ZnIr₅Mg₂B₂ (P4/mbm, no. 127), (110) facet | ML-r2SCAN | CO adsorption energy (r2SCAN): -2.52 eV